compound & symmetry & system & theory & remark & result \\
\hline
LaYH$_2$S$_4$O$_{12}$ & No. 2 & - & ML-HSE06 hybrid DFT & - & estimated electronic band gap 5.9 eV \\
amorphous Zr68N26B6 oxide & - & - & ML-r²SCAN+rVV10 & a learned potential made the glass & ΔE$_f$ -3.1 eV/atom \\
a-Ge$_{18}$Si$_{30}$Se$_{52}$ & - & - & ML-r²SCAN+rVV10 & a learned potential made the glass & E 26 GPa \\
Ca$_3$Au/c-BN(001) interface & - & - & ML-r²SCAN with HSE06 band edges & this method failed a lab check & electron injection barrier 3.2 eV \\
Mg$_2$Ag$_5$ & No. 15 & - & ML-r2SCAN meta-GGA & - & estimated electronic band gap 0.0 eV \\
copper gallium disulfide & No. 115 & Va$_{S}$ & ML-r²SCAN with HSE06 band edges & further charges may be stable & acceptor ionization energy (-1/0) 1.3 eV \\
Fd$\bar{3}$m PrMg$_2$(100)/R$\bar{3}$m NaYS$_2$(10$\bar{1}$4) interface & - & - & ML-r²SCAN+rVV10 & this method failed a lab check & work of separation per unit area 0.9 J/m² \\
Fm$\bar{3}$m CaO(100)/P6$_3$mc BeO(0001)B heterojunction, lattice match 3 & - & - & ML-r²SCAN+rVV10 with HSE06 band edges & - & VBO (film relative to the substrate) 1.4 eV \\
Zr$_2$TaPd & No. 123 & (001) surface plane & ML-RPBE & - & CH$_3$ adsorption energy (RPBE) 0.3 eV \\
CsTi4InTe4 & P2/m & - & ML-r²SCAN+rVV10 & - & G 17 GPa \\
YbMg$_2$Co$_3$ & No. 123 & - & ML-r2SCAN meta-GGA & - & electrical resistivity at 300 K 18 uOhm cm \\
N in Pd at 600 K & - & - & ML-r2SCAN meta-GGA & - & grain boundary segregation free energy -0.4 eV \\
a-Pb$_{21}$Si$_{23}$As$_{11}$Te$_{45}$ & - & - & ML-r²SCAN+rVV10 & a learned potential made the glass & ΔE$_f$ -0.1 eV/atom \\
RbAl$_7$ & No. 166 & - & ML-r2SCAN meta-GGA & - & K$_0$ 46 GPa \\
ScGa$_3$C$_3$ & No. 194 & - & ML-TASK & - & estimated electronic band gap 0.5 eV \\
Pnma SrNbO$_3$(010)/Im$\bar{3}$m W(110) interface, lattice match 3 & - & - & ML-r²SCAN+rVV10 & this method failed a lab check & work of separation per unit area 2.9 J/m² \\
Sr2In2O5 & Ima2 & N on O's site & ML-HSE06 hybrid DFT & further charges may be stable & acceptor ionization energy (-1/0) 1.1 eV \\
CsAuP & No. 64 & - & ML-r²SCAN+rVV10 & - & G 11 GPa \\
Sr$_{24}$CrHf$_5$O$_{36}$ & No. 147 & (1$\bar{1}$0) surface plane & ML-r2SCAN meta-GGA & - & ionization potential 2.9 eV \\
CdZr$_6$N$_4$ & No. 63 & - & ML-HSE06 hybrid DFT & - & estimated electronic band gap 0.0 eV \\
barium dichloride & No. 225 & (210) surface plane, from the bulk band edges & ML-HSE06 hybrid DFT & - & ionization potential 7.7 eV \\
Fm$\bar{3}$m ScB$_{12}$(111)/Im$\bar{3}$m Cs(110) interface & - & - & ML-r²SCAN+rVV10 & this method failed a lab check & work of separation per unit area 1.4 J/m² \\
SnVN$_3$ & No. 194 & (0001) surface plane & ML-r2SCAN meta-GGA & - & γ$_{surf}$ 0.9 J/m² \\
a-Si$_{0.88}$B$_{0.12}$O$_{0.776}$N$_{0.776}$ & - & - & ML-r²SCAN with HSE06's shift & a learned potential made the glass; this method failed a lab check & estimated Tauc gap energy E$_T$ 5.0 eV \\